Surrogate-model predictions

With estimated HSE06, we obtain for N on O's site next to Re on La's site in rhombohedral LaAlO3 (R-3c) an Eb (N_O^{×} + Re_La^{••} → (N_O-Re_La)^{••}, isolated defects minus complex) of 1.17 eV.

With ML-predicted r2SCAN, we obtain for Sr migration by the vacancy mechanism in TaC (Fm-3m) (rock-salt, on C's site, paired with a vacancy of C) a migration barrier of 5.41 eV.

With surrogate HSE06, we obtain for Sn on Si's site next to Zn on Si's site in α-quartz SiO2 (P3221) an Eb (Sn_Si^{×} + Zn_Si^{•} → (Sn_Si-Zn_Si)^{•}, isolated defects minus complex) of 0.35 eV.

With ML-estimated HSE06, we obtain for the Hf_Y–La_Y pair in cubic Y2O3 (#206) an Eb (neutral defects, isolated defects minus complex) of 0.16 eV.

Calculations on the Mn_Zr–Zn_Si pair in zircon-type ZrSiO4 with estimated HSE06 yield an Eb (Mn_Zr^{×} + Zn_Si′′ → (Mn_Zr-Zn_Si)′′, isolated defects minus complex) of 0.45 eV.

Calculations on As on N's site next to interstitial Cr in wurtzite GaN (P63mc) with estimated HSE06 yield an Eb (As_N^{×} + Cr_i^{•••} → (As_N-Cr_i)^{•••}, isolated defects minus complex) of 0.44 eV.

With ML-predicted HSE06, we obtain for Be on Si's site next to a vacancy of Si in β-Si3N4 (P63/m) an Eb (EF at midgap, isolated defects minus complex) of -1.3 eV.

Calculations on the As_In–S_P pair in zinc blende InP with surrogate HSE06 yield an Eb (neutral defects, isolated defects minus complex) of 0.71 eV.

With ML-HSE06, we obtain for the Ge_Ga–K_i pair in zinc blende GaAs an Eb (Ge_Ga^{•} + K_i^{•} + 2 e⁻ → (Ge_Ga-K_i)^{×}, isolated defects minus complex) of -0.06 eV.

With surrogate HSE06, we obtain for Na on Hf's site next to Si on Hf's site in HfZrO4 (Pc) (an ordered alloy) (remark: shallow levels aren't counted) a (+/0) CTL above the VBM of 0.8 eV.

With estimated HSE06, we obtain for the Cr_Ge–P_Ge pair in diamond-cubic Ge (#227) an Eb (Cr_Ge^{×} + P_Ge^{•} → (Cr_Ge-P_Ge)^{•}, isolated defects minus complex) of 0.25 eV.

Calculations on interstitial Cl next to interstitial Li in diamond cubic Si (Fd-3m) with ML-predicted HSE06 yield an Eb (Cl_i^{×} + Li_i^{•} → (Cl_i-Li_i)^{•}, isolated defects minus complex) of 0.36 eV.

Calculations on the V_Ga–F_i pair in beta-Ga2O3 (#12) with estimated HSE06 (remark: shallow levels aren't counted) yield a (0/2-) CTL above the VBM of 1.99 eV.

Calculations on the C_O–F_O pair in hafnon (HfSiO4) with estimated HSE06 (remark: shallow levels aren't counted) yield a (+/0) CTL above the VBM of 3.01 eV.

With estimated HSE06, we obtain for Be on Hf's site next to P on O's site in HfO2 (Pca21) (remark: shallow levels aren't counted) a (3+/+) CTL below the CBM of 3.38 eV.

With ML-estimated HSE06, we obtain for the As_O–V_In pair in bixbyite In2O3 an Eb (As_O^{••} + V_In^{×} → (As_O-V_In)^{••}, isolated defects minus complex) of 6.46 eV.

With ML-estimated r2SCAN, we obtain for diffusion of oxygen-site chlorine via oxygen vacancies in cubic Sc2O3 (#206) (bixbyite, singly positive) a migration barrier of 2.98 eV.

Calculations on the S_C–Cu_i pair in cubic C (#227) with surrogate HSE06 yield an Eb (EF at the CBM, isolated defects minus complex) of 2.47 eV.

With ML-predicted HSE06, we obtain for Mn on Zn's site next to Na on Ga's site in InGaZnO4 (P2/m) (an ordered alloy) an Eb (neutral defects, isolated defects minus complex) of 1.57 eV.

Calculations on the Be_Si–N_i pair in 4H-SiC (#186) with ML-estimated HSE06 (remark: shallow levels aren't counted) yield a (2+/+) CTL above the VBM of 0.13 eV.

Calculations on Ca on Al's site next to interstitial N in wurtzite AlN (P63mc) with surrogate HSE06 (remark: shallow levels aren't counted) yield a (-/2-) CTL below the CBM of 2.18 eV.

With ML-estimated r2SCAN, we obtain for molybdenum interstitial migration in hexagonal BeO (#186) (wurtzite, doubly positive) a migration barrier of 2.15 eV.

Calculations on the F_O–S_O pair in anatase TiO2 with ML-estimated HSE06 yield an Eb (neutral defects, isolated defects minus complex) of 0.09 eV.

With ML-predicted HSE06, we obtain for F on O's site next to interstitial vanadium (V, which isn't a vacancy) in MgO (Fm-3m) (remark: shallow levels aren't counted) a (3+/2+) CTL above the VBM of 3.45 eV.

With ML-predicted HSE06, we obtain for the Be_Cu–Na_Cu pair in cuprite Cu2O an Eb (EF at midgap, isolated defects minus complex) of 0.4 eV.

Calculations on Br migration by the vacancy mechanism in ZnTe (F-43m) (zinc-blende, on Te's site, paired with a vacancy of Te, charge -1) with estimated r2SCAN yield a migration barrier of 2.15 eV.

With ML-predicted HSE06, we obtain for the Ca_Zr–Mn_i pair in baddeleyite (ZrO2) an Eb (EF at the CBM, isolated defects minus complex) of -0.08 eV.

Calculations on zirconium interstitial migration in cubic BAs (#216) (zinc-blende, net charge +4) with estimated r2SCAN yield a migration barrier of 2.9 eV.

With surrogate HSE06, we obtain for the S_Te–H_i pair in sphalerite-type CdTe an Eb (neutral defects, isolated defects minus complex) of 0.61 eV.

With surrogate HSE06, we obtain for tantalum interstitial migration in trigonal La2O3 (#164) (hexagonal, triply positive) a migration barrier of 1.71 eV.

With ML-predicted HSE06, we obtain for C on O's site next to interstitial N in α-Al2O3 (R-3c) an Eb (C_O^{•••} + N_i^{••} → (C_O-N_i)^{•••••}, isolated defects minus complex) of 2.01 eV.

With ML-HSE06, we obtain for the Cl_S–Fe_i pair in 2H-WS2 an Eb (EF at midgap, isolated defects minus complex) of -0.05 eV.